Learned estimates of DFT results for materials that may not exist (not first-principles results):

[ML-r2SCAN+rVV10] C2H4CuN8O2 (space group P-1): formation enthalpy = -0.04 eV per atom
[ML-r2SCAN+rVV10] Pr3SbS3 (space group R3c): formation enthalpy = -2.12 eV per atom
[ML-DFT-r2SCAN] CoSi4Ni4Ir2 (space group Cmmm): formation enthalpy = -0.49 eV per atom
[ML-HSEsol] NaYO2 (space group C2/c): formation enthalpy = -2.97 eV per atom
[ML-DFT-r2SCAN] ordered Cs0.5Li0.5BrO3 (space group P2_12_12_1): formation enthalpy = -0.65 eV per atom
[ML-DFT-r2SCAN] Zr6GaNi5 (space group C2/m): formation enthalpy = -0.41 eV per atom
[ML-DFT-r2SCAN] ordered Co4Si2.5Ge0.5 (space group I-4): formation enthalpy = -0.26 eV per atom
[ML-r2SCAN+rVV10] NiBSb2 (space group I4/mmm): formation enthalpy = 0.14 eV per atom
[ML-r2SCAN+U] Tc2AsO5 (space group Cmcm): formation enthalpy = -1.43 eV per atom
[ML-DFT-r2SCAN] NaRh3O6 (space group Cmcm): formation enthalpy = -1.04 eV per atom
[ML-DFT-r2SCAN] Zr5Mn2Zn7Co3 (space group Cmmm): formation enthalpy = -0.23 eV per atom
[ML-DFT-r2SCAN] LaScAgAu (space group F-43m): formation enthalpy = -0.49 eV per atom
[ML-r2SCAN+U] NbBa3O8 (space group C2): formation enthalpy = -2.48 eV per atom
[ML-DFT-r2SCAN] CaLaSe2 (space group P4/mmm): formation enthalpy = -2.25 eV per atom
[ML-r2SCANh] Ba7CaPt8W8O48 (space group P312): formation enthalpy = -2.09 eV per atom
[ML-DFT-r2SCAN] Nb9Si2Pt24Rh3 (space group P4): formation enthalpy = -0.68 eV per atom
[ML-r2SCAN+U] InLuO4 (space group P-1): formation enthalpy = -2.42 eV per atom
[ML-r2SCAN+U] Ba2LaCu2NbO8 (space group Ima2): formation enthalpy = -2.66 eV per atom
[ML-DFT-r2SCAN] Ba3SbO6 (space group P21/c): formation enthalpy = -2.41 eV per atom
[ML-DFT-PBEsol] La2Sc3Ta5W5C15 (space group C2): formation enthalpy = -0.45 eV per atom
[ML-r2SCAN+rVV10] NaMgYTe3 (space group P2_1/m): formation enthalpy = -1.32 eV per atom
[ML-DFT-r2SCAN] Ba2CaAs2 (space group Ibam): formation enthalpy = -1.34 eV per atom
[ML-DFT-HSE06] Ca2AlTaN4 (space group I-4): formation enthalpy = -1.25 eV per atom
[ML-r2SCAN+U] Ca3MnO5 (space group P4cc): formation enthalpy = -2.84 eV per atom